A fitted model's guesses for possibly hypothetical materials (not simulated directly)

Crystal	Symmetry	Functional	Rms Fermi velocity [×10⁵ m/s]
monoclinic Zn₁₁CuMg	#12	ML-r²SCAN	9.9